Na4NpPa2TaN8 (P32); ML-r2SCAN; conduction-band effective mass: 10.6 m_0